Surrogate-model predictions for real and hypothetical materials.

[ML-r²SCAN] LiEr2S2O8F3 (Pbcn, #60) (remark: without LO-TO splitting): highest phonon wavenumber at q = 0 (without LO–TO splitting) = 1258 1/cm
[ML-r²SCAN] Ac3GdO6 (Cc, #9) (remark: without LO-TO splitting): highest phonon wavenumber at q = 0 (without LO–TO splitting) = 524 1/cm
[ML-r²SCAN] Ac3LaGe4O14 (P42/m) (remark: without LO-TO splitting): highest phonon wavenumber at q = 0 (without LO–TO splitting) = 797 1/cm
[ML-r2SCAN+rVV10] PuRbBr6 (C2/m, #12) (remark: without LO-TO splitting): highest phonon wavenumber at q = 0 (without LO–TO splitting) = 218 1/cm
[ML-r²SCAN] dicalcium germanate (P-3m1, #164) (remark: without LO-TO splitting): highest phonon wavenumber at q = 0 (without LO–TO splitting) = 814 1/cm
[ML-GGA-PBEsol] ThGa4MgN6 (Cm, #8) (remark: without LO-TO splitting): highest phonon wavenumber at q = 0 (without LO–TO splitting) = 704 1/cm
[ML-r²SCAN] BaS9Si4 (I4/mcm, #140) (remark: without LO-TO splitting): highest phonon wavenumber at q = 0 (without LO–TO splitting) = 619 1/cm
[ML-r²SCAN] Ba3(BO3)(PO4) (P63mc) (remark: without LO-TO splitting): highest phonon wavenumber at q = 0 (without LO–TO splitting) = 1291 1/cm
[ML-r²SCAN] sodium hexahydroaluminate (R-3, #148) (remark: without LO-TO splitting): highest phonon wavenumber at q = 0 (without LO–TO splitting) = 1588 1/cm
[ML-r²SCAN] AuSr3LiO6 (R-3c, #167) (remark: without LO-TO splitting): highest phonon wavenumber at q = 0 (without LO–TO splitting) = 634 1/cm
[ML-r²SCAN] SrSbF7 (P-1, #2) (remark: without LO-TO splitting): highest phonon wavenumber at q = 0 (without LO–TO splitting) = 664 1/cm
[ML-r2SCAN+rVV10] Sr3SiCl2 (Immm, #71) (remark: without LO-TO splitting): highest phonon wavenumber at q = 0 (without LO–TO splitting) = 237 1/cm
[ML-r2SCAN+rVV10] SnCrS3 (R-3, #148) (remark: without LO-TO splitting): highest phonon wavenumber at q = 0 (without LO–TO splitting) = 348 1/cm
[ML-r2SCAN+rVV10] SnGeSe4 (P-42c) (remark: without LO-TO splitting): highest phonon wavenumber at q = 0 (without LO–TO splitting) = 302 1/cm
[ML-HSEsol] ZnCd2Se3 (Cc) (remark: without LO-TO splitting): highest phonon wavenumber at q = 0 (without LO–TO splitting) = 219 1/cm
[ML-r2SCAN+rVV10] ditin trisulfide (Pnma, #62) (remark: without LO-TO splitting): highest phonon wavenumber at q = 0 (without LO–TO splitting) = 332 1/cm